Machine-learning estimates, not calculations

formula; theory; remark; work of separation W_sep [J m⁻²]
tetragonal NbRu (111)/rhombohedral SrNiF₆ (112̄0) interface; ML-predicted r2SCAN+rVV10; this method failed a lab check: work of separation; 4.5
tetragonal CuAl₂ (101)/cubic TaIr₃ (100) interface; ML-predicted r2SCAN+rVV10; -; 5.03
Imma SiB3(010) on Fm-3m BaF2(110); ML-predicted r2SCAN+rVV10; -; 0.97
cubic LaMg (111)/hexagonal BaAg₅ (0001) interface; ML-predicted r2SCAN+rVV10; -; 2.27
Pm-3m YZn(100) on P42/mnm MoO2(001); ML-predicted r2SCAN+rVV10; -; 3.91
Pm-3m BaMoO3(110) on Pm-3m MgAu(110); ML-predicted r2SCAN+rVV10; -; 1.48
hexagonal Nb₅N₆ (101̄0)/cubic LiTl (100) interface; ML-predicted r2SCAN+rVV10; -; 2.45
hexagonal Sr (101̄1)/tetragonal ZnCN₂ (100) interface; ML-predicted r2SCAN+rVV10; this method failed a lab check: work of separation; 1.18
cubic NdCd (110)/cubic HfC (100) interface; ML-predicted r2SCAN+rVV10; -; 2
Cmcm TiSi2(001) on Im-3m W(110); ML-predicted r2SCAN+rVV10; -; 4.41
Cmcm CrB(111) on Pm-3m Ti3InN(100); ML-predicted r2SCAN+rVV10; -; 4
tetragonal Ni₂B (101)/cubic ZrRu (100) interface; ML-predicted r2SCAN+rVV10; -; 4.84
cubic V₃Ge (110)/cubic LiBr (110) interface; ML-predicted r2SCAN+rVV10; this method failed a lab check: work of separation; 0.91
R-3m PdCoO2(0001) on P4/nmm NdOCl(001); ML-predicted r2SCAN+rVV10; this method failed a lab check: work of separation; 1.08
cubic LaMg₃ (111)/orthorhombic Fe₃C (010) interface; ML-predicted r2SCAN+rVV10; -; 2.44
monoclinic HfZrO₄ (001) [ferroelectric hafnia (100)]/tetragonal CaO₂ (001) interface; ML-predicted r2SCAN+rVV10; -; 0.88
Fm-3m SrS(100) on F-43m LiAlSi(110); ML-predicted r2SCAN+rVV10; -; 0.47
cubic Mo (100)/cubic YN (100) interface; ML-predicted r2SCAN+rVV10; this method failed a lab check: work of separation; 2.33
tetragonal Zr₃Ge (100)/tetragonal MnPd (001) interface; ML-predicted r2SCAN+rVV10; -; 3.38
Fd-3m HfW2(111) on Fd-3m LaMg2(111); ML-predicted r2SCAN+rVV10; -; 3.57
hexagonal Ti₅Si₃ (101̄1)/tetragonal Ba₄As₂O (110) interface; ML-predicted r2SCAN+rVV10; this method failed a lab check: work of separation; 1.59
cubic TiW (100) [bcc (100)]/tetragonal MgF₂ (100) interface; ML-predicted r2SCAN+rVV10; this method failed a lab check: work of separation; 0.93
hexagonal PdTe (101̄1)/orthorhombic ScSi (111) interface; ML-predicted r2SCAN+rVV10; -; 1.88
Fd-3m YNi2(111) on R-3c CaCO3(0001); ML-predicted r2SCAN+rVV10; this method failed a lab check: work of separation; 1.18
Im-3m Nb(100) on Pm-3m ZrRh3(111); ML-predicted r2SCAN+rVV10; -; 4.44
Fm-3m HgF2(111) on Fm-3m RbCl(100); ML-predicted r2SCAN+rVV10; -; 0.42
Pt₃Sn (111)/Mo-terminated Mo₃Si (001); ML-predicted r2SCAN+rVV10; this method has passed no lab check, and failed one on pairs that react; 3.6
orthorhombic CaBr₂ (100)/tetragonal ThOTe (001) interface; ML-predicted r2SCAN+rVV10; -; 0.24
orthorhombic Ga (100)/hexagonal MgB₂ (101̄1) interface; ML-predicted r2SCAN+rVV10; -; 1.8
tetragonal TiGa₃ (101)/orthorhombic SrSi₆N₈ (010) interface; ML-predicted r2SCAN+rVV10; this method failed a lab check: work of separation; 2.08
cubic LaMg₂ (100)/cubic TbHg (110) interface; ML-predicted r2SCAN+rVV10; -; 1.94
monoclinic Pd₇Se₂ (001)/tetragonal HfH₂ (101) interface; ML-predicted r2SCAN+rVV10; -; 2.62